Source of all values: a machine-learned model estimating the named method's output, not calculations or measurements. Some random noise has been added.

The estimated r2SCAN+rVV10 value of the relaxed work of separation (cost per unit area of detaching the film, with the impurity on the more favourable face) for Ni(001) bonded to rock salt-type SrO(001) with 9.5e14 Mn atoms per square centimetre in between (remark: this method failed a lab check: a work of adhesion's change between two substrates) is 2.0 J/m2.
Here the trap binding energy (last interstitial only, all species neutral, positive if trapped) for the S interstitial attached to a vacant site bordered by four C in substitutional positions in silicon is given by estimated HSE06 as 2.4 eV.
Going by estimated HSE06, the stepwise interstitial binding energy for Ge (Fd-3m) containing the Co_i defect attached to the C2V complex (remark: all defects neutral) should be 3.5 eV.
For a system consisting of a substitutional W atom next to a substitutional Fe atom in Ge, the estimated HSE06 binding energy (neutral pair relative to its separate neutral parts, positive if bound) is about 1.8 eV.
In the estimated r2SCAN description of an extra S atom between lattice sites where ScGe meets SiGe(001) (remark: an idealized interface), the segregation energy (energy change on moving the dopant from inside the semiconductor to its most stable interface site) is about -1.93 eV.
Entry for one F atom in place of a host Ge atom directly beside the F-on-Ge substitution in SiGe (F-43m): estimated HSE06 binding energy (neutral pair relative to its separate neutral parts, positive if bound) = about 1.72 eV.
The value we adopt for the estimated r2SCAN segregation energy of a substitutional Sb atom sitting between the CuS2 film and the Si(110) surface (remark: an idealized interface) is -0.5 eV.
Estimated r2SCAN puts the segregation energy (negative when the best interface site is more stable than a site inside the semiconductor) for Se at a site normally held by Si at the plane of contact between Rh2P and SiGe(110) (remark: an idealized interface) at -2.1 eV.
System: one Al atom in place of a host B atom in the first coordination shell of one Pt atom in place of a host B atom in bulk hexagonal BN; functional: estimated HSE06; defect-pair binding energy (all species neutral, positive for attraction): about 1.0 eV.
For the nearest-neighbour configuration of a single Na atom replacing Si and Sb at a site normally held by Ge in SiGe (F-43m) (remark: all defects neutral), the estimated HSE06 defect-pair binding energy is about 2.0 eV.
